Estimated by a model fitted to DFT

Q: What does ML-HSE06 give for the B_C-Mn_i complex in 4H-SiC?
A: The binding energy of the complex formed via B_C(0) + Mn_i(+2) → B_C–Mn_i(+2) is 2.26 eV.

Q: What does ML-predicted HSE06 give for an Y_Mo substitution beside a Cl_S substitution in bulk 2H-MoS2?
A: The binding energy in the neutral charge state is 1.9 eV.